HgHf2O5 in Pbam, Al on Hf's site / ML-HSE06 (remark: further charges may be stable) / transition level above valence band (+1/0) 0.7 eV
Li$_{11}$AuHg$_{6}$O$_{24}$(101) surface in P1 / ML-r2SCAN / surface energy 0.4 J/m2
Yb3Ni7B2 in R-3m, neutral B vacancy, B-rich / ML-r2SCAN / defect formation energy 1.6 eV
Na (110)–B$_{2}$O$_{3}$ (01$\bar{1}$1) interface / ML-r2SCAN+rVV10 (remark: this method failed a lab check) / work of separation 0.3 J/m²
Cu$_{4}$SnP$_{10}$ in R3m, Te$_\text{P}$ / ML-DD-RSH-CAM (remark: further charges may be stable) / transition level above valence band (+1/0) 1.0 eV
a-Si$_{0.52}$La$_{0.33}$Y$_{0.15}$O$_{1.369}$N$_{0.261}$ / ML-r2SCAN (remark: a learned potential made the glass) / formation energy -3.0 eV/atom
CaPd$_{2}$Cd(112) surface in I4/mmm / ML-RPBE / adsorption energy of S by RPBE -1.4 eV
Zr3Pb6WO21 in P21 / ML-HSE06 / predicted band gap 2.1 eV
La$_{3}$Zn$_{3}$TcMo$_{7}$Pt$_{15}$(0001) surface in P$\bar{6}$m2 / ML-r2SCAN / work function 3.8 eV
amorphous Sr45Si41Mn14 oxynitride with 26% N / ML-r2SCAN (remark: a learned potential made the glass) / formation energy -2.6 eV/atom
a-(La$_{2}$O$_{3}$)$_{0.76}$(Ta$_{2}$O$_{5}$)$_{0.24}$ / ML-r2SCAN (remark: a learned potential made the glass) / static dielectric constant 24
Ir3Ta on amorphous SiO2 / ML-r2SCAN (remark: a learned potential made the glass; this method failed a lab check) / effective work function 4.6 eV
Pb (111)–Y$_{2}$SiO$_{5}$ ($\bar{1}$11) interface / ML-r2SCAN+rVV10 (remark: this method failed a lab check) / work of separation 0.6 J/m²
Ti$_{5}$AgSb$_{3}$ in P6$_{3}$/mcm / ML-r2SCAN / predicted band gap 0.0 eV
C$_{12}$F$_{13}$YO$_{5}$ in P$\bar{1}$ / ML-HSE06 / predicted band gap 4.3 eV
CaPt2Al9 in I41/amd, (101) surface / ML-r2SCAN / surface energy 1.0 J/m2
AsHO$_{2}$(120) surface in Pna2$_{1}$ / ML-r2SCAN / surface energy 0.1 J/m2
RuTe$_{2}$ (110) covered by Dy$_{2}$O$_{3}$ (110) / ML-r2SCAN+rVV10 with HSE06 band edges (remark: 4f levels left out) / valence offset (film less substrate) -1.8 eV
interface of InAs with GaAs$_{1-x}$Sb$_{x}$ (x = 0.75) on InP(110) / ML-HSE06+SOC (remark: this method failed a lab check) / electron barrier from the first layer into the second 0.7 eV
La$_{5}$Al$_{12}$Fe$_{11}$O$_{42}$ in P$\bar{1}$, temp. 300 K / ML-r2SCAN+U / isotopically pure lattice thermal conductivity 5 W/(m K)
amorphous Zn65Hf24W11 oxide / ML-r2SCAN+rVV10 (remark: a learned potential made the glass) / density 7.0 g/cm³
PaTiCl$_{6}$ in C2/m / ML-r2SCAN+U+rVV10 / energy of formation -2.1 eV/atom
a-Si$_{0.62}$Mg$_{0.19}$B$_{0.19}$O$_{0.986}$N$_{0.486}$ / ML-r2SCAN+rVV10 (remark: a learned potential made the glass) / formation energy -2.2 eV/atom
strontium monouranate in C2/m, U$_\text{i}$, growth conditions giving the lowest defect formation energy / ML-r2SCAN with HSE06 band edges (remark: further charges may be stable) / formation energy with Fermi level in mid gap 2.1 eV